Calculated results with some random noise added

Formula; Symmetry; System; Theory; Remark; Transition level above valence band (+2/+1) [eV]
diamond cubic Si; Fd-3m; single Sn atom replacing Si as a nearest neighbour of a vacancy left by a missing Si atom; approximate HSE06; at or just beyond a band edge in HSE06; 0.03